Machine-learning estimates, not calculations

## Ni2B (110)/V (110) stack
estimated r2SCAN+rVV10 results
work of separation: 5.14 J/m²

## NbAs (103)/Th (110) stack
estimated r2SCAN+rVV10 results
work of separation: 2.81 J/m²

## Bi2O2S (110)/CaUO4 (01-12) stack
estimated r2SCAN+rVV10 results
work of separation: 0.44 J/m²

## CeO2 (110)/HgCdTe2 (001) [zincblende (100)] stack
estimated r2SCAN+rVV10 results
work of separation: 0.38 J/m²

## Mo2N (101)/TaNi2 (112) stack
estimated r2SCAN+rVV10 results
work of separation: 5.71 J/m²

## PdSb2 (111)/WSe2 (0001) stack
estimated r2SCAN+rVV10 results
remark: this method failed a lab check: work of separation
work of separation: 0.76 J/m²

## Pnnm In4Se3(010) on P4/nmm LaOCl(001)
estimated r2SCAN+rVV10 results
work of separation: 0.27 J/m²

## P4132 Ta3Al2C(110) on P-6m2 WC(11-20)
estimated r2SCAN+rVV10 results
work of separation: 4.62 J/m²